# Learned estimates of DFT results for known or invented materials

Calculations on Al3Sc (111) on a MgWO4 (−111) substrate with ML-r²SCAN+rVV10 with HSE06 band edges yield a Schottky barrier Φn of 0.54 eV.